crystal, space group, case, theory, result
Mn₃Zr, "P6₃/mmc, hexagonal", (0001)-oriented surface, "ML-BEEF-vdW, on RPBE's structures", BEEF-vdW-computed energy of adsorption for CO -2.03 eV
La₂TaN₃, "C2/c, monoclinic", (1 0 0)-oriented surface, ML-RPBE, N adsorption energy (RPBE) -0.41 eV
magnesium gallate (MgGa₂O₄), "Fd3̄m, cubic", (2 1 1)-oriented surface, an ML model of the study of adsorption in HSE06+D4 (starting from r2SCAN's structures), OH adsorption energy (HSE06+D4) 0.62 eV
RbTi₅Se₈, "C2/m, monoclinic", (2 0 1̄)-oriented surface, an ML model of the study of adsorption in HSE06+D4 (starting from r2SCAN's structures), CO adsorption energy (HSE06+D4) -0.78 eV
magnesium silicon nitride (MgSiN₂), "I4̄2d, tetragonal", (1 0 1)-oriented surface, an ML model of the study of adsorption in HSE06 (starting from r2SCAN's structures), HSE06 adsorption energy of CO -1.60 eV
Co₂ZrSn, "P4₂/nmc, tetragonal", (1 0 1)-oriented surface, ML-RPBE, adsorption energy of CH₃ calculated with the RPBE functional 0.25 eV
YNi₆Pt₂₄Pb, "P4/mmm, tetragonal", (1 0 1)-oriented surface, ML-RPBE, adsorption energy of OH calculated with the RPBE functional -0.01 eV
Ca₂Cu(PO₄)₂, "C2/m, monoclinic", (0 0 1)-oriented surface, an ML model of the study of adsorption in HSE06+D4 (starting from r2SCAN's structures), ΔE_ads of H (HSE06-D4) 0.23 eV
KIn₄Bi₃P₂Se₁₄, "R3̄, rhombohedral", (0001)-oriented surface, ML-RPBE, adsorption energy of CO calculated with the RPBE functional -0.05 eV
Ca₃CePt₄, "Pm, monoclinic", (0 0 1)-oriented surface, an ML model of the study of adsorption in HSE06+D4 (starting from r2SCAN's structures), CO adsorption energy (HSE06+D4) -1.37 eV
Pd₅AuSn₄, "Immm, orthorhombic", (1 2 1)-oriented surface, ML-RPBE, adsorption energy of CO calculated with the RPBE functional -0.62 eV
Tb₂Ni₅B₄, "C2/m, monoclinic", (0 0 1)-oriented surface, an ML model of the study of adsorption in HSE06 (starting from r2SCAN's structures), HSE06 adsorption energy of OH -2.04 eV
Rh17Se15, Pm-3m, (110) surface, an ML model of the study of adsorption in HSE06 (starting from r2SCAN's structures), E_ads(O) from HSE06 1.20 eV
Co₄In, "I4/m, tetragonal", (0 0 1)-oriented surface, an ML model of the study of adsorption in HSE06+D4 (starting from r2SCAN's structures), ΔE_ads of H (HSE06-D4) -0.36 eV
Rb₂NaSbSe₄, "I4̄2m, tetragonal", (1 1 0)-oriented surface, an ML model of the study of adsorption in HSE06+D4 (starting from r2SCAN+rVV10's structures), ΔE_ads of H (HSE06-D4) 0.67 eV
Ru₂ThO₆, "P321, trigonal", (112̄0)-oriented surface, ML-r²SCAN, E_ads of CH₃ (r2SCAN) -0.09 eV